Estimated by a model fitted to DFT

| Compound | Theory | W_sep [J m⁻²] |
|---|---|---|
| orthorhombic In4Se3(010) on a zinc-blende ZnTe(110) substrate | ML-r2SCAN+rVV10 | 0.2 |